{"compound": "CuO2F", "space_group": "P4/mmm, tetragonal", "method": "ML-r2SCAN", "site magnetic moment (max.) [μ_B]": 0.53}
{"compound": "TiCo3", "space_group": "I4/mmm", "method": "ML-r2SCAN", "site magnetic moment (max.) [μ_B]": 1.66}